Approximate values: calculated results with some random noise added.

The approximate r2SCAN data give the energy barrier for three-dimensional migration for diffusion of interstitial lithium in SiGe (F-43m, ordered zinc-blende, singly positive) as 0.43 eV.
Approximate r2SCAN energy barrier for three-dimensional migration for diffusion of interstitial fluorine in Ta (Im-3m, bcc): 0.63 eV.
The approximate HSE06 functional places the migration energy for two-dimensional diffusion in the (0 0 1) plane for diffusion of interstitial bromine in La2O3 (P-3m1, hexagonal, singly negative) at 1.26 eV.
Question: For diffusion of interstitial chromium in ZnTe (F-43m, zinc-blende, net charge 0, unpaired electrons: 4) (remark: The search reached its limit of time before it had tried every likely hop, so a lower path is likelier than usual; In r2SCAN, at the highest saddle, a mostly filled level lies 0.15 eV above the host's conduction edge, so with that method's gap the defect may not hold this charge there; The lowest form's or the saddle's largest moves, in the smaller cell and then in HSE06, add up to over 0.8 Å, so HSE06's value is less sure), what is the energy barrier for three-dimensional migration in approximate HSE06? Answer: about 0.66 eV.
